Q: What does ML-r2SCAN with HSE06 band edges give for Al on the Mg site (Al_Mg) in Al2Mg3N4 [C2/c] (remark: further charges may be stable)?
A: The ε(0/-) − Ev is 3.92 eV.

Task: estimate the ML-r2SCAN+rVV10 with HSE06 band edges result for substitutional N on the Se site (N_Se) in ordered MgTe0.5Se0.5 [Cm] (remark: further charges may be stable).
Answer: ε(0/-) − Ev 0.47 eV

Task: estimate the ML-HSE06 result for a vacancy on the F sublattice (V_F) in RhCsF4 [P-1] (remark: further charges may be stable).
Answer: ε(0/-) − Ev 2.84 eV

Q: What does ML-HSE06 give for substitutional F on the O site (F_O) in NaInO2 (sodium indate) [R-3m] (remark: further charges may be stable)?
A: The ε(0/-) − Ev is 3.74 eV.

Q: What does ML-HSE06 give for substitutional I on the Te site (I_Te) in zincblende magnesium telluride (remark: further charges may be stable)?
A: The ε(0/-) − Ev is 3.28 eV.

Task: estimate the ML-HSE06 result for substitutional C on the Al site (C_Al) in Al2Cs3P3 [P2_1/m] (remark: further charges may be stable).
Answer: ε(0/-) − Ev 1.58 eV

Task: estimate the ML-HSE06 result for substitutional N on the O site (N_O) in AgZnPO4 (silver zinc phosphate) [P2_1/c] (remark: further charges may be stable).
Answer: ε(0/-) − Ev 1.81 eV

Task: estimate the ML-r2SCAN+rVV10 with HSE06 band edges result for substitutional Mg on the In site (Mg_In) in In2SrSe4 [Fddd] (remark: further charges may be stable).
Answer: ε(0/-) − Ev 0.46 eV

Q: What does ML-HSE06 give for substitutional C on the P site (C_P) in BiZnSr2P [P2_1/m] (remark: further charges may be stable)?
A: The ε(0/-) − Ev is 0.12 eV.

Q: What does ML-r2SCAN with HSE06 band edges give for interstitial Fe in CaFe2O4 [P21/m] (remark: further charges may be stable)?
A: The ε(0/-) − Ev is 3.10 eV.

Q: What does ML-HSE06 give for In vacancy in InGaSeS2 [Cmc21] (remark: further charges may be stable)?
A: The ε(0/-) − Ev is 0.96 eV.

Task: estimate the ML-HSE06 result for substitutional S on the P site (S_P) in CoP2 (cobalt diphosphide) [P2_1/c] (remark: further charges may be stable).
Answer: ε(0/-) − Ev 0.83 eV

Task: estimate the ML-r2SCAN with HSE06 band edges result for substitutional Nb on the Zr site (Nb_Zr) in Zr3La4O12 [P1] (remark: further charges may be stable).
Answer: ε(0/-) − Ev 4.55 eV

Q: What does ML-DD-RSH-CAM give for substitutional N on the O site (N_O) in Ag2ZrSe2O6F2 [Cmce] (remark: further charges may be stable)?
A: The ε(0/-) − Ev is 2.39 eV.

Task: estimate the ML-r2SCAN with HSE06 band edges result for substitutional N on the Se site (N_Se) in AlGaZn3Se6 [R3] (remark: further charges may be stable).
Answer: ε(0/-) − Ev 0.36 eV

Task: estimate the ML-HSE06 result for substitutional O on the N site (O_N) in SbN (antimony nitride) [F-43m] (remark: further charges may be stable).
Answer: ε(0/-) − Ev 0.96 eV

Q: What does ML-HSE06 give for the H interstitial (H_i) in NbSeCl3 [P2/c] (remark: further charges may be stable)?
A: The ε(0/-) − Ev is 1.26 eV.

Task: estimate the ML-HSE06 result for substitutional Ni on the Ge site (Ni_Ge) in diopside-type MgCaGe2O6 (remark: further charges may be stable).
Answer: ε(0/-) − Ev 1.83 eV

Task: estimate the ML-DD-RSH-CAM result for substitutional vanadium on the Te site in TeO2 (tellurium dioxide) [Ima2] (remark: further charges may be stable).
Answer: ε(0/-) − Ev 2.13 eV

Task: estimate the ML-HSE06 result for an O interstitial (O_i) in CaMg3Si4O12 [R32] (remark: further charges may be stable).
Answer: ε(0/-) − Ev 3.25 eV

Q: What does ML-DD-RSH-CAM give for the H interstitial (H_i) in ZrMo2O8 (zirconium molybdate) [C2/m] (remark: further charges may be stable)?
A: The ε(0/-) − Ev is 5.24 eV.

Task: estimate the ML-r2SCAN with HSE06 band edges result for substitutional N on the S site (N_S) in SnBeCu2S4 [I-42m] (remark: further charges may be stable).
Answer: ε(0/-) − Ev 0.48 eV

Q: What does ML-r2SCAN+rVV10 with HSE06 band edges give for substitutional Gd on the Mo site (Gd_Mo) in Mo4InSe8 [F-43m] (remark: further charges may be stable; 4f levels left out)?
A: The ε(0/-) − Ev is 0.53 eV.

Q: What does ML-r²SCAN give for C on O's site in SiO2 [P3221] (remark: further charges may be stable)?
A: The ε(0/-) − Ev is 5.01 eV.

Q: What does ML-DD-RSH-CAM give for Ge on Se's site in Ag2Ga2Se3S [C2] (remark: further charges may be stable)?
A: The ε(0/-) − Ev is 1.38 eV.

Q: What does ML-HSE06 give for substitutional In on the Sb site (In_Sb) in Ca6Sb2AsP [P2_1/c] (remark: further charges may be stable)?
A: The ε(0/-) − Ev is 0.89 eV.

Q: What does ML-r2SCAN with HSE06 band edges give for substitutional Cu on the Be site (Cu_Be) in BeTe (beryllium telluride) [P3m1] (remark: further charges may be stable)?
A: The ε(0/-) − Ev is 0.40 eV.

Q: What does ML-r2SCAN with HSE06 band edges give for an O interstitial (O_i) in ZnTa2O6 (zinc tantalate) [P4_2/mnm] (remark: further charges may be stable)?
A: The ε(0/-) − Ev is 2.26 eV.

Task: estimate the ML-HSE06 result for Ta on the B site (Ta_B) in BTaO4 [P2/c] (remark: further charges may be stable).
Answer: ε(0/-) − Ev 4.75 eV

Q: What does ML-HSE06 give for substitutional B on the C site (B_C) in antifluorite dimagnesium carbide (remark: further charges may be stable)?
A: The ε(0/-) − Ev is 0.63 eV.

Q: What does ML-r2SCAN with HSE06 band edges give for substitutional Nb on the Zr site (Nb_Zr) in ZrO2 (zirconium dioxide) [Pbca] (remark: further charges may be stable)?
A: The ε(0/-) − Ev is 4.37 eV.